Please note that all values here are machine-learned estimates of the indicated method's results, not actual calculations or measurements. Some random noise has been added.

Note on thallium (0001) on lithium metasilicate-structured lithium metasilicate (100) with N at an areal density of 4.0 nm^-2 trapped beneath the film (remark: this method failed a lab check: a work of adhesion's change between two substrates): film-substrate work of separation (including relaxation, with the impurity remaining on the surface where it is more stable) with ML-estimated r2SCAN+rVV10 is about 0.40 J m-2.
ML-estimated r²SCAN puts the work of separation (relaxed separated slabs minus the joined interface, per unit area, with the impurity on its preferred side) for the interface between palladium (001) and rock salt-structured magnesium oxide (110) containing H impurities at 9.4e14 cm⁻² (remark: not checked against measurements) at about 1.4 J m-2.
If ML-estimated r2SCAN+rVV10 is used for copper (111)/B-ended aluminium diboride-structured niobium diboride (0001) with a sheet density of 9.3e14 Al atoms per cm² between film and substrate (remark: this method has passed no lab check, and failed one on pairs that react), the resulting relaxed adhesion energy (work per area to split the interface, minimized over which surface keeps the impurity) is 3.3 J m-2.
The ML-estimated r2SCAN+rVV10 relaxed film-substrate work of separation for the interface between lead (001) and caesium chloride-structured ruthenium monosilicide (110) containing 10.5 atoms of H per square nanometre (remark: this method has passed no lab check, and failed one on pairs that react) is 0.8 J m-2.
For a system consisting of the silver (001)/tugarinovite-structured tungsten dioxide (111) interface after the addition of 4.6 atoms of H per square nanometre (remark: this method has passed no lab check, and failed one on pairs that react), the ML-estimated r2SCAN+rVV10 work of adhesion (energy per area to part the interface into relaxed surfaces, leaving the impurity where the energy is lower) is 1.0 J m-2.
The work of separation after relaxation for tungsten (110)/bixbyite-structured scandium oxide (110) with N at 1/3 monolayer coverage between film and substrate (remark: this method failed a lab check: a work of adhesion's change between two substrates), according to ML-estimated r2SCAN+rVV10, is about 1.6 J m-2.
For a film of nickel monoaluminide (110) on aluminium diboride-structured yttrium diboride (10-11) with 8.4e14 atoms/cm² of S at the interface (remark: this method has passed no lab check, and failed one on pairs that react), the work of separation expected from ML-estimated r2SCAN+rVV10 is 1.4 J m-2.
The work of separation after relaxation obtained with ML-estimated r²SCAN for C40-structured tantalum disilicide (0001) covered first with 10.2 atoms of Mn per square nanometre and then with copper (001) (remark: not checked against measurements) is about 3.79 J m-2.
In this work, the separation energy per unit area (after relaxation, impurity kept on the side that minimizes the energy) for an overlayer of silver (111) on molybdenum disilicide-structured tungsten disilicide (001) with 1.3e15 Cl atoms per square centimetre at the buried interface (remark: not checked against measurements) at the ML-estimated r²SCAN level is 1.4 J m-2.
What does ML-estimated r2SCAN+rVV10 give for the impurity-modified work of separation of rhodium (001) on indium oxide (110) (bixbyite type) with 9.6 N atoms per square nanometre between them (remark: this method failed a lab check: a work of adhesion's change between two substrates)? 0.9 J m-2.
Note that the ML-estimated r2SCAN+rVV10 film-substrate work of separation (including relaxation, with the impurity remaining on the surface where it is more stable) for the silver (111)-on-Ti-ended 211 MAX-structured Ti₂SC (0001) interface carrying 4.8 atoms/nm² of C (remark: this method has passed no lab check, and failed one on pairs that react) is 2.3 J m-2.
We report the ML-estimated r²SCAN interfacial work of separation for ruthenium aluminide (110)/orthorhombic perovskite-structured lanthanum scandate (001) with H at an areal density of 7.5 nm^-2 between film and substrate (remark: not checked against measurements) as about 1.06 J m-2.
With exchange and correlation described by ML-estimated r2SCAN+rVV10, the relaxed separation energy per unit area for the nickel (111)/rutile-structured ruthenium dioxide (100) junction incorporating 9.0e14 atoms/cm² of F (remark: this method has passed no lab check, and failed one on pairs that react) is 1.4 J m-2.
At the ML-estimated r2SCAN+rVV10 level, the interfacial work of separation for a film of nickel monoaluminide (110) on FeSi-structured cobalt monosilicide (001) with 9.6e14 H atoms per square centimetre at the interface (remark: this method has passed no lab check, and failed one on pairs that react) is 1.6 J m-2.
Applied to the platinum (111)-on-antifluorite-structured lithium oxide (111) interface carrying B at 0.89 monolayer coverage (remark: not checked against measurements), ML-estimated r²SCAN gives the work of separation after relaxation as 1.3 J m-2.
Result for the nickel (001)/SrO-ended cubic perovskite-structured strontium titanate (001) interface with B at a coverage of 0.62 ML (remark: this method failed a lab check: a work of adhesion's change between two substrates), ML-estimated r2SCAN+rVV10 level, relaxed separation work: about 2.4 J m-2.
